Estimates for ideal, clean interfaces

P4mm BaTiO3(110) on R-3m Ba3V2O8(01-12) / surrogate r2SCAN+rVV10 / work of separation 1.18 J/m²